Learned estimates of DFT results (not simulated directly).

- hexagonal DyCo(CN)6 (P63/mmc, no. 194): ML-DFT-HSE06 (remark: 4f levels left out) estimated least direct gap 6.2 eV